About these data: all values are estimated by a machine-learned model of the named method and are neither calculated nor measured. Some random noise has been added.

Next is P on Sc's site next to interstitial Cl in cubic Sc2O3 (Ia-3), where surrogate HSE puts the Eb for neutral pair from neutral constituents (positive means attraction) at 5.4 eV.
Applied to interstitial Li at the junction of amorphous Hf2La2O7 and Si(100) (remark: an idealized interface; a learned potential made the glass), surrogate r²SCAN gives the segregation energy (final minus initial energy as the dopant leaves the semiconductor interior for the best interface site) as -1.9 eV.
For a zirconium–hydrogen defect pair (Zr_i–H_i) in cubic CaF2, the pair binding energy (positive if bound) for neutral defects expected from surrogate HSE is about 2.93 eV.
For W(110) on HfC(001) with a sheet density of 1.4e15 F atoms per cm² between them (remark: not checked against measurements), the relaxed separation energy per unit area expected from surrogate r²SCAN is about 1.0 J/m2.
Q: What is the surrogate r²SCAN best-site segregation energy for Zr at an interstitial site at the interface of Ge(110) with an overlayer of Ni2Si (Co2Si type) (remark: an idealized interface)? A: -2.5 eV.
At the surrogate HSE level, the complex binding energy for neutral defects (> 0 is attractive) for a nearest-neighbor F_i–Fe_i pair in anatase titanium dioxide (No. 141) is about 3.38 eV.
Modelling the complex formed by an O substitutional on Sb and a Mo substitutional on Ga (OSb–MoGa) in zincblende GaSb (No. 216) with surrogate HSE, one finds that the binding energy of the complex (> 0 is attractive) for neutral defects is 1.2 eV.
With surrogate HSE, the defect-pair binding energy (all species neutral, positive for attraction) for the nearest-neighbour configuration of one Mn atom adsorbed on the sheet and Te substituting for S in monolayer WS2 is 0.2 eV.
